Estimated by a model fitted to DFT

## P-3m1 Zr5Te6(10-11) on Fm-3m ErSb(100)
estimated r2SCAN+rVV10 results
work per unit area to separate the interface into two free surfaces: 0.65 J/m^2

## titanium nitride (001) coating on niobium carbide (001)
estimated r2SCAN+rVV10 results
remark: this method has passed no lab check, and failed one on pairs that react
reversible work per unit area to separate the interface into two free surfaces: 1.32 J/m^2

## HgIn(101̄4) (R3̄m) on BaZrN₂(001) (P4/nmm)
estimated r2SCAN+rVV10 results
remark: this method failed a lab check: work of separation
work per unit area to separate the interface into two free surfaces: 0.88 J/m^2

## P6/mmm ThNi2(0001) on Cmcm TiSi2(001)
estimated r2SCAN+rVV10 results
work per unit area to separate the interface into two free surfaces: 4.42 J/m^2

## ditantalum nitride (101̄0) (P3̄1m) on scandium monogermanide (001) (Cmcm)
estimated r2SCAN+rVV10 results
work per unit area to separate the interface into two free surfaces: 3.01 J/m^2

## AuSn(101̄1) (P6₃/mmc) on NbRu(111) (P4/mmm)
estimated r2SCAN+rVV10 results
work per unit area to separate the interface into two free surfaces: 3.34 J/m^2

## Ca(001) on B-ended MgB2(10−14) (aluminium diboride structure)
estimated r2SCAN+rVV10 results
remark: this method has passed no lab check, and failed one on pairs that react
reversible work per unit area to separate the interface into two free surfaces: 1.92 J/m^2

## gallium(001) (Cmce) on dititanium oxide (0001) (P3̄m1)
estimated r2SCAN+rVV10 results
work per unit area to separate the interface into two free surfaces: 3.42 J/m^2

## aluminum arsenide (110) (F4̄3m) on strontium titanate (100) (Pm3̄m)
estimated r2SCAN+rVV10 results
work per unit area to separate the interface into two free surfaces: 1.03 J/m^2

## aluminum(001) coating on MoN-terminated molybdenum mononitride (112̄0)
estimated r2SCAN+rVV10 results
remark: this method has passed no lab check, and failed one on pairs that react
reversible work per unit area to separate the interface into two free surfaces: 3.31 J/m^2

## vanadium diboride (101̄2) (P6/mmm) on Ti₂AlN(0001) (P6₃/mmc)
estimated r2SCAN+rVV10 results
work per unit area to separate the interface into two free surfaces: 5.19 J/m^2

## ruthenium aluminide (100) (Pm3̄m) on BaMoO₃(110) (Pm3̄m)
estimated r2SCAN+rVV10 results
work per unit area to separate the interface into two free surfaces: 2.58 J/m^2

## LiTa₃O₈(110) (C2/c) on rubidium bromide (100) (Fm3̄m)
estimated r2SCAN+rVV10 results
work per unit area to separate the interface into two free surfaces: 0.27 J/m^2

## ditantalum boride (001) (I4/mcm) on gallium arsenide (110) (F4̄3m)
estimated r2SCAN+rVV10 results
remark: this method failed a lab check: work of separation
work per unit area to separate the interface into two free surfaces: 2.84 J/m^2

## RbTmO₂(101̄4) (R3̄m) on copper aluminum disulfide (110) (I4̄2d)
estimated r2SCAN+rVV10 results
work per unit area to separate the interface into two free surfaces: 0.98 J/m^2

## iridium monosilicide (101) (Pnma) on ScNiBi(110) (F4̄3m)
estimated r2SCAN+rVV10 results
remark: this method failed a lab check: work of separation
work per unit area to separate the interface into two free surfaces: 2.53 J/m^2